Q: What does ML-DFT (r2SCAN) give for AlP(001) with an Ir₂P overlayer?
A: The energy per unit interface area is 0.73 J m-2.

Q: What does ML-DFT (r2SCAN) give for a-Al₂O₃ with an AlY overlayer, interfacial oxygen 2 nm⁻² (remark: a learned potential made the glass)?
A: The work of adhesion W_ad for rigid separation is 2.78 J m-2.